Estimated by a model fitted to DFT

Calculations on an YSe (100)/LiI (100) junction with ML-r2SCAN+rVV10 (remark: this method failed a lab check: work of separation) yield a work of separation of 0.78 J/m².
With ML-r2SCAN+rVV10, we obtain for P4/nmm BiOI(001) on Cmme Pb2OClF(010) a work of separation of 0.23 J/m².
Calculations on Pmn21 WTe2(001) on C2/m HgCdO2(100) with ML-r2SCAN+rVV10 (remark: this method failed a lab check: work of separation) yield a work of separation of 0.42 J/m².
Calculations on CuAu(101) on TiO2(100) (rutile structure) with ML-r2SCAN+rVV10 (remark: this method failed a lab check: a work of adhesion's change between two substrates) yield a work of separation of 0.68 J/m².
With ML-r2SCAN+rVV10, we obtain for a film of CuAu (101) on B-terminated TaB2 (0001) (aluminium diboride type) (remark: this method has passed no lab check, and failed one on pairs that react) a work of separation of 2.5 J/m².
Calculations on a Hf5Te4 (100)/Cu3Au (100) junction with ML-r2SCAN+rVV10 yield a work of separation of 1.58 J/m².
Calculations on a HfW2 (111)/TmNiSb (100) junction with ML-r2SCAN+rVV10 (remark: this method failed a lab check: work of separation) yield a work of separation of 3.55 J/m².
Calculations on an ErSb (100)/Hf2N2S (0001) junction with ML-r2SCAN+rVV10 (remark: this method failed a lab check: work of separation) yield a work of separation of 0.96 J/m².
Calculations on a film of RuAl (110) on LaGaO3 (120) (orthorhombic perovskite type) with ML-r2SCAN+rVV10 (remark: this method failed a lab check: a work of adhesion's change between two substrates) yield a work of separation of 1.66 J/m².
With ML-r2SCAN+rVV10, we obtain for a MgCu2 (100)/ZrN (100) junction a work of separation of 1.88 J/m².
With ML-r2SCAN+rVV10, we obtain for a film of In (101) on Nb2O5 (110) (B-type pentoxide type) (remark: this method failed a lab check: a work of adhesion's change between two substrates) a work of separation of 0.8 J/m².
With ML-r2SCAN+rVV10, we obtain for a HoHg (100)/ScRh3 (100) junction a work of separation of 4.29 J/m².
Calculations on a Ru7B3 (0001)/LiPd (0001) junction with ML-r2SCAN+rVV10 yield a work of separation of 3.33 J/m².
With ML-r2SCAN+rVV10, we obtain for a film of Cu (001) on O-terminated PtCoO2 (0001) (delafossite type) (remark: this method has passed no lab check, and failed one on pairs that react) a work of separation of 3.36 J/m².
With ML-r2SCAN+rVV10, we obtain for a Fe (110)/PbSe (100) junction (remark: this method failed a lab check: work of separation) a work of separation of 1.81 J/m².
With ML-r2SCAN+rVV10, we obtain for a film of TiAl (101) on SrF2 (110) (fluorite type) (remark: this method failed a lab check: a work of adhesion's change between two substrates) a work of separation of 0.65 J/m².